Estimates, from a fitted model

For each compound: ML-estimated fundamental gap [eV]; ML-estimated bulk modulus [GPa]; ML-estimated heat conductivity [W/(cm K)]; ML-estimated temperature of fusion [K]; ML-estimated relative permittivity
Tl2PbO2 is 1.61, 24.8, 0.0125, 840, 23
HgAgS0.97O0.03Br is 2.23, 24.5, 0.00290, 710, 13
BaZn2O3 is 3.78, 111, 0.0270, 1800, 17
CsInH3 [I4/mmm, tetragonal] is 3.68, 11.3, 0.0153, 510, 9
Sr5Si0.03Ge0.97O4 is 1.76, 67, 0.0158, 2000, 16
Mg2NaCu3Te5 is 0.71, 36.4, 0.0087, 1000, 17
TlH3N6Cl2O is 3.71, 12.8, 0.0079, 380, 6.6
Cs4Al8.55Bi0.45S9 is 1.55, 26.1, 0.0138, 1300, 9